Wherever a method is named below, the value is a machine-learned estimate of what it would give, not a calculation or measurement. Some random noise has been added.

The ML-estimated DFT-HSE06 E<sub>b</sub> (neutral defects, positive means attraction) for a pair made of an O monovacancy and an Au atom occupying a Be lattice site in wurtzite beryllium oxide (P6<sub>3</sub>mc) is about 7.5 eV.
We consider a complex of a Mg substitutional on Ce and the Ce vacancy in ceria (CeO2), for which the ML-estimated DFT-HSE06 binding energy E_b for neutral defects (positive = bound) is -0.7 eV.
As for one Co atom in an interstitial position placed at the Al-on-Ge(111) interface (remark: an idealized interface), the segregation energy per dopant atom with ML-estimated DFT-r2SCAN comes out at -3.3 eV.
For reference, the ML-estimated DFT-HSE06 total vacancy-dopant binding energy for the vacancy-centred Te2CV cluster in diamond cubic Si (Fd-3m, no. 227) (remark: all defects neutral) is 6.3 eV.
Property: interface segregation energy (referenced to the dopant inside the semiconductor, negative if the best interface site attracts it); system: the Au interstitial at the ScRh/Si(001) interface (remark: an idealized interface); ML-estimated DFT-r2SCAN value: about -2.7 eV.
Density functional theory with ML-estimated DFT-r2SCAN puts the work of separation after relaxation for an interface holding an amount of Zr equivalent to 0.57 ML between Mo(110) and Si-terminated FeSi-type CoSi(111) (remark: not checked against measurements) at 4.0 J/m².
When the W–W complex (W$_{i}$–W$_{Si}$) in Si is treated with ML-estimated DFT-HSE06, the E$_{bind}$ (neutral defects, positive = bound) is 2.1 eV.
For a system consisting of W at an interstitial site placed at the Re (hcp)-on-SiGe(110) interface (remark: an idealized interface), the ML-estimated DFT-r2SCAN interface segregation energy (referenced to the dopant inside the semiconductor, negative if the best interface site attracts it) is about -2.7 eV.
The ML-estimated DFT-HSE06 value of the binding energy (positive if they attract) (between neutral defects) for a complex of a substitutional Cl impurity at the N site and a substitutional Sb impurity at the N site in zinc-blende BN is about -0.25 eV.
